Estimates, from a fitted model

Using Na3Ga2? Its ML-estimated bulk modulus K is 22 gigapascals.

% YNaOSe: ML-estimated band gap = 2.9 eV

Subject: Cd0.96Zn0.04Te ML-estimated band gap
Hi, the value is 1.42 eV.

K3Cd5C3S9F7 is known to have a room-temperature ML-estimated highest phonon frequency ω_max of 1026 cm⁻¹.

RbTl5O3 is characterized by a room-temperature ML-estimated total thermal conductivity of 2.06 W/(m K).

A: Y2Mn3C15Cl3O18 has an ML-estimated thermal conductivity of 3.49 W/(m K).

OK so Na2S0.03Te0.97 has an ML-estimated bandgap of 1.98 electron volts.

IIRC the ML-estimated thermal conductivity of Pt1.12Rh0.784Ir0.196Sb0.9 is around 10 W/mK.

Key facts about KYTi2O6
• ML-estimated band gap: 3.40 electron volts

Update: CuI2 ML-estimated atomic volume is 29.5 Å³.

Worth remembering: Dy2Lu2O21Si6Yb2 has an ML-estimated Young modulus of 198 GPa.

In cubic Zr7Sb (Pm-3) the ML-estimated elastic constant C11 is 168 gigapascals at room temperature.